Estimates for ideal, clean interfaces

| Formula | Method | Remark | Work of separation [J/m²] |
|---|---|---|---|
| tantalum diboride (10$\bar{1}$1) [P6/mmm] on a LuIr$_2$(111) [Fd$\bar{3}$m] substrate | ML-estimated r2SCAN+rVV10 | - | 3.82 |
| CoAl(110) on ZrC(110) (rock salt structure) | ML-estimated r2SCAN+rVV10 | this method has passed no lab check, and failed one on pairs that react | 3.79 |
| Pm-3m NdCd(100) on Pnma MoO3(100) | ML-estimated r2SCAN+rVV10 | this method failed a lab check: work of separation | 3.96 |
| PtCoO$_2$(0001) [R$\bar{3}$m] on a LiPb(11$\bar{2}$0) [R$\bar{3}$m] substrate | ML-estimated r2SCAN+rVV10 | - | 3.68 |
| nickel ditelluride (0001) [P$\bar{3}$m1] on a thorium(111) [Fm$\bar{3}$m] substrate | ML-estimated r2SCAN+rVV10 | - | 2.03 |
| molybdenum phosphide (10$\bar{1}$0) [P$\bar{6}$m2] on a LuIr$_2$(100) [Fd$\bar{3}$m] substrate | ML-estimated r2SCAN+rVV10 | - | 3.81 |
| Sb$_2$Te(0001) [P$\bar{3}$m1] on a gallium(100) [Cmce] substrate | ML-estimated r2SCAN+rVV10 | - | 0.65 |
| Fm-3m TiN(100) on Pm-3m Ti3InN(111) | ML-estimated r2SCAN+rVV10 | - | 2.54 |
| Cmcm VB(001) on Fm-3m Xe(111) | ML-estimated r2SCAN+rVV10 | this method failed a lab check: work of separation | 0.26 |
| ScPd$_3$(110) [Pm$\bar{3}$m] on a lanthanum(111) [Fm$\bar{3}$m] substrate | ML-estimated r2SCAN+rVV10 | - | 3.62 |
| P4/mcc TaTe4(110) on Imma Ca3GeO(121) | ML-estimated r2SCAN+rVV10 | this method failed a lab check: work of separation | 1.43 |
| KErTe$_2$(10$\bar{1}$4) [R$\bar{3}$m] on a CaGa$_4$O$_7$(100) [C2/c] substrate | ML-estimated r2SCAN+rVV10 | - | 1.18 |